Calculated results with some random noise added

WSe2, interstitial He atoms with charge 0, bulk 2H | approximate r2SCAN | migration energy (within the (0 0 1) plane) 0.66 eV
ZnSe, P_i in charge state +1, zinc-blende | approximate HSE06 | long-range migration barrier (in all three dimensions) 1.2 eV
GaN, interstitial Sb [-1], wurtzite | approximate r2SCAN (remark: In r2SCAN a form with the displaced host atom further from the guest, or the host further rearranged, lies up to 0.3 eV below the lowest compact form) | migration enthalpy (within the (0 0 1) plane) 2.36 eV
Si, C(Si) diffusing via V(Si) in charge state -1, diamond-cubic, unpaired electrons: 1 | approximate r2SCAN | long-range migration barrier (in all three dimensions) 2.83 eV